Surrogate-model predictions for materials that may not exist.

Task: estimate the ML-DFT-r2SCAN result for Mg6GaIn2 (P-62m).
Answer: Drude plasma frequency 5.60 eV

Q: What does ML-DFT-r2SCAN give for Sc3MnIn3Ge2 (P-62m)?
A: The Drude plasma frequency is 2.00 eV.